Estimates, from a fitted model

# ML-estimated elastic constant C11 [GPa]; ML-estimated heat of formation [eV/atom]; ML-estimated total thermal conductivity [W/(m K)]; ML-estimated bulk modulus K [GPa]; ML-estimated mean atomic volume [Å³]
Nd-Nb compound Nd3Nb5 | 119 0.04 11 78 23.0
Ti-V compound Ti0.15V0.85 | 201 -0.04 18 147 14.30
Mg0.98Al0.02O2Ag2 | 160 -1.3 2.3 110 13.24
YbAsS4 | 66 -0.9 2.0 33.7 23.3
Fe-Ni compound Fe0.83Ni0.17 | 198 -0.01 72 145 11.88
Gd-Y compound Gd0.95Y0.05 | 67 -0.08 6.7 38.1 33.0
LuNi2B2N | 319 -0.77 22 207 10.32
OsGe2 | 312 -0.10 6.1 193 15.52
Eu-V-Zn compound Eu3V4Zn5 | 93 -0.14 8.0 55 20.2
Ti0.8V0.2 | 142 0.00 14 105 16.77
rubidium zinc iodide RbZnI3 | 21.6 -1.2 0.45 11.9 40.6
RbCaCl3 | 52 -2.6 1.6 23.7 30.3
ruthenium oxide Ru6O5 | 354 -0.61 18 246 11.11
Ca0.8Cu0.2H2O2 | 101 -1.8 3.0 55 9.31
potassium mercury chloride KHgCl3 [P6_3/mmc] | 32.0 -1.4 0.51 20.0 28.3
sodium lithium bromide Na0.05Li0.95Br | 40.0 -1.8 1.3 25.9 21.3